Note: every value here is a machine-learned estimate of the named method's result; none was calculated or measured. Some random noise has been added.

For the pair stabilization energy (energy saved by combining two neutral defects into a neutral complex) for the nearest-neighbour pair of the Ca_Zn substitutional defect and the Mn_i defect in ZnO (P63mc), the estimated HSE06 value is 0.6 eV.
Density functional theory with estimated r2SCAN puts the segregation energy (dopant energy at the best interface site minus that inside the semiconductor) for an interstitial Ta atom placed at the Fe3Si (D03)-on-Si(111) interface (remark: an idealized interface) at about -4.7 eV.
The table lists the estimated r2SCAN dopant segregation energy (positive if the dopant prefers the semiconductor interior to every interface site) for an extra Co atom between lattice sites where Pt2Si meets Si(111) (remark: an idealized interface) as about -1.4 eV.
Question: For an interstitial Mn atom with the Nb interstitial as its nearest neighbour in Si (Fd-3m), what is the binding energy (neutral pair relative to its separate neutral parts, positive if bound) in estimated HSE06? Answer: 0.9 eV.
The best-site segregation energy (interface minus semiconductor interior) obtained with estimated r2SCAN for the HfGe2/Si(001) interface with Te substituting for Si (remark: an idealized interface) is about -1.90 eV.
[estimated r2SCAN+rVV10] The relaxed work of separation (cost per unit area of detaching the film, with the impurity on the more favourable face) for the Sn(100)/antifluorite-type Li2O(111) boundary decorated with 5.1e14 atoms/cm² of B (remark: this method failed a lab check: a work of adhesion's change between two substrates) is 0.7 J/m².
The estimated r2SCAN+rVV10 data give the work of separation after relaxation for Os(0001) on MoN(0001) (δ-MoN structure) with 1.1e15 S atoms per square centimetre trapped beneath the film (remark: this method has passed no lab check, and failed one on pairs that react) as 1.1 J/m2.
What does estimated r2SCAN give for the relaxed separation work of CaF2(111) (fluorite structure) coated with Cu(001), with Mg at an areal density of 13.1 nm^-2 at the boundary (remark: not checked against measurements)? about 0.8 J/m2.
For a film of In(101) on Mo-ended CuAl2-type Mo2B(001) with B at 0.80 monolayer coverage at the interface (remark: not checked against measurements), we find the estimated r2SCAN work of separation (relaxed separated slabs minus the joined interface, per unit area, with the impurity on its preferred side) to be 1.2 J/m2.
For interstitial vanadium immediately neighbouring the Pt interstitial in β-Ga2O3, the estimated HSE06 association energy (energy released on pairing, with all species neutral) is about 0.8 eV.
Here the pair stabilization energy (energy saved by combining two neutral defects into a neutral complex) for SiGe (F-43m) with substitutional Mn on the Ge site sitting right next to Y substituting for Si is given by estimated HSE06 as 1.8 eV.
Using estimated r2SCAN, we find that the work of separation after relaxation for lithiophosphate-type Li3PO4(010) covered first with F at a coverage of 0.83 ML and then with Pd(001) (remark: not checked against measurements) is 0.4 J/m².
What does estimated r2SCAN give for the relaxed separation work (lower of the values for leaving the impurity on the film or on the substrate) of Ni(001) bonded to baddeleyite-type HfO2(001) with S at 1/3 monolayer coverage in between (remark: not checked against measurements)? 0.1 J/m2.
The complex binding energy (sum of the two neutral formation energies minus that of the neutral pair) obtained with estimated HSE06 for the nearest-neighbour configuration of interstitial Pt and the Ta-on-Ga substitution in zinc-blende GaSb is 1.6 eV.
The entry for interstitial C trapped by a vacancy with four N on neighbouring lattice sites in Si (remark: all defects neutral) records the estimated HSE06 interstitial trapping energy as about 1.8 eV.
For reference, the estimated HSE06 pair dissociation energy (energy needed to split the neutral pair into isolated neutral defects) for a single Al interstitial with the N-on-O substitution as its nearest neighbour in TiO2 (I41/amd) is 3.16 eV.
